CdP2(100) (Pna21)/MgS(100) (Fm-3m)
functional: ML-r2SCAN+rVV10 with HSE06 band edges
VBO (film relative to the substrate): 1.30 eV

Li3As(0001) (P63/mmc)/MgTe(10-10) (P63mc)
functional: ML-r2SCAN+rVV10 with HSE06 band edges
VBO (film relative to the substrate): 1.45 eV

Fm-3m CaS(100) on P-3m1 La2O2Se(0001)
functional: ML-r2SCAN+rVV10 with HSE06 band edges
VBO (film relative to the substrate): -0.30 eV

Fm-3m Mg2Sn(111) on R-3m BaGeF6(10-10), fit 2
functional: ML-r2SCAN+rVV10 with HSE06 band edges
VBO (film relative to the substrate): 7.04 eV

InSe(0001) (P63/mmc)/GeO2(100) (P42/mnm)
functional: ML-r2SCAN+rVV10 with HSE06 band edges
VBO (film relative to the substrate): 3.62 eV

SiC2N4(100) (Pn-3m)/Ba3GeO(010) (Pnma)
functional: ML-r2SCAN+rVV10 with HSE06 band edges
VBO (film relative to the substrate): -3.44 eV

Fd-3m MgAl2O4(110) on Fm-3m CaF2(110), fit 2
functional: ML-r2SCAN+rVV10 with HSE06 band edges
VBO (film relative to the substrate): 2.44 eV

LaAlO3(01-12) (R-3c)/SrZn2As2(0001) (P-3m1)
functional: ML-r2SCAN+rVV10 with HSE06 band edges
VBO (film relative to the substrate): -2.60 eV

Na2O(110) (Fm-3m)/ZnSe(110) (F-43m), fit 2
functional: ML-r2SCAN+rVV10 with HSE06 band edges
VBO (film relative to the substrate): -1.65 eV

RbNdS2(10-11) (R-3m)/Pb2ZrTiO6(110) (I4mm) [perovskite (100)]
functional: ML-r2SCAN+rVV10 with HSE06 band edges
remark: 4f levels left out
VBO (film relative to the substrate): 0.44 eV

Pnma MoO3(100) on P21/m TiS3(001)
functional: ML-r2SCAN+rVV10 with HSE06 band edges
VBO (film relative to the substrate): -2.59 eV

MgO(100) (Fm-3m)/SrIn2P2(10-10) (P63/mmc)
functional: ML-r2SCAN+rVV10 with HSE06 band edges
VBO (film relative to the substrate): -3.98 eV